Machine-learning estimates, not calculations

Formula & Symmetry & Case & Functional & Remark & Result \\
\hline
cubic AlAs & - & nearest-neighbor $\mathrm{Cu_{i}}$–$\mathrm{N_{As}}$ pair & ML-estimated DFT-HSE06 & shallow levels aren't counted & transition level above valence band (+1/-1) 1.74 eV \\
wurtzite AlN & P6$_{3}$mc & Mn hopping between interstitial positions, triply positive & ML-estimated DFT-HSE06 & - & migration barrier 2.23 eV \\